Machine-learning estimates, not calculations

| Crystal | Case | Functional | Result |
|---|---|---|---|
| monoclinic Ga2O3 | Mn in an interstitial position adjacent to the Ga self-interstitial | ML-predicted hybrid DFT (HSE06) | binding energy E_b (positive means attraction) for Fermi energy at mid-gap -1.27 eV |
| rutile TiO2 | Ti self-interstitial adjacent to Cu in an interstitial position | ML-predicted hybrid DFT (HSE06) | binding energy E_b (positive means attraction) for neutral defects 0.58 eV |